Properties predicted by machine learning for materials that may not exist (not simulated directly).

K2MnI2O7 in P-421m; ML-HSE06, on the structure from r2SCAN+U; electronic permittivity: 2.92